Calculated results with some random noise added

Formula; Symmetry; System; Method; Remark; Result
HfSiO4; I41/amd; Mg migration by the interstitial mechanism, zircon-type, charge +2; approximate HSE06 hybrid DFT; -; migration barrier (along [0 0 1]) 0.42 eV
germanium oxide; P3121, trigonal; chlorine–vacancy pair moving on the oxygen sublattice, α-quartz, 3+ charge state; approximate r2SCAN meta-GGA; The guest and the vacancy have formal charges of one sign, so they may repel, and be kept together only by the definition; migration barrier (along [0 0 1]) 2.34 eV
boron arsenide; F-43m, cubic; diffusion of interstitial calcium, zinc-blende, 2+ charge state; approximate r2SCAN meta-GGA; -; migration barrier (in all three dimensions) 1.98 eV
monoclinic HfO2; P21/c; Ca on Hf's site next to a vacancy of O; approximate HSE06 hybrid DFT; at or just beyond a band edge in HSE06; transition level above valence band (-2/-3) 5.19 eV
4H-silicon carbide; -; defect pair of a vanadium substitutional on silicon and an interstitial fluorine atom; approximate HSE06 hybrid DFT; -; binding energy (positive if they attract) (vanadium_Si(+1) + F_i(+1) → vanadium_Si–F_i(+2)) 0.76 eV
ordered Hf0.5Zr0.5O2; Pc, monoclinic; diffusion of interstitial cobalt, ordered ferroelectric, 3+ charge state; approximate HSE06 hybrid DFT; "At the highest saddle the closed shell isn't the lowest electronic state; If the spin changes on the way, to 2 unpaired electrons, the barrier in r2SCAN in the smaller cell could be as low as 3.18 eV; If the spin changes on the way, to 4 unpaired electrons, the barrier in r2SCAN could be as low as 2.86 eV; If the spin changes on the way, to 4 unpaired electrons, the barrier in HSE06 could be as low as 2.88 eV"; migration barrier (along [1 0 0]) 3.79 eV
zinc-blende GaP; F-43m; Mg on Ga's site next to a vacancy of Ga; approximate HSE06 hybrid DFT; "Mg_Ga–v_Ga(0) can rearrange into a lower defect; Mg_Ga–v_Ga can rearrange into a lower defect; v_Ga can rearrange into a lower defect"; binding energy (positive if they attract) (Fermi level at the valence band's top) 0.74 eV
diamond cubic silicon; -; defect pair of substitutional tin and an interstitial iron atom; approximate HSE06 hybrid DFT; -; transition level above valence band (+1/0) 0.91 eV
wurtzite aluminum nitride; P63mc, hexagonal; defect pair of a boron substitutional on aluminum and a beryllium substitutional on aluminum; approximate HSE06 hybrid DFT; -; binding energy (positive if they attract) (between neutral defects) 0.36 eV
sphalerite-type cadmium telluride; -; defect pair of an arsenic substitutional on tellurium and a tellurium vacancy; approximate HSE06 hybrid DFT; -; binding energy (positive if they attract) (between neutral defects) 1.08 eV
monoclinic zirconium oxide; -; defect pair of an aluminum substitutional on zirconium and a nitrogen substitutional on oxygen; approximate HSE06 hybrid DFT; the host may rearrange around Al_Zr–N_O(0); transition level above valence band (0/-2) 2.29 eV
alpha-quartz silicon dioxide; P3221, trigonal; defect pair of a gallium substitutional on silicon and an interstitial potassium atom; approximate HSE06 hybrid DFT; -; binding energy (positive if they attract) (Fermi level at the valence band's top) 0.1 eV
2H-molybdenum(IV) sulfide; -; defect pair of a fluorine substitutional on sulfur and a fluorine substitutional on sulfur; approximate HSE06 hybrid DFT; -; transition level below conduction band (0/-1) 0.26 eV
LaAlO3; R-3c; Mg migration by the interstitial mechanism, rhombohedral, charge +2; approximate r2SCAN meta-GGA; 2 of the search's elastic bands or relaxations gave no result, which could hide a lower path; migration barrier (in all three dimensions) 0.77 eV
InGaZnO4; P2/m; N on O's site, an ordered alloy; approximate HSE06 hybrid DFT; N_O(+4) may not be converged; transition level above valence band (+4/0) 0.91 eV
cubic indium(III) phosphide; F-43m, cubic; defect pair of a carbon substitutional on phosphorus and a silicon substitutional on indium; approximate HSE06 hybrid DFT; -; binding energy (positive if they attract) (C_P(-1) + Si_In(+1) → C_P–Si_In(0)) 0.3 eV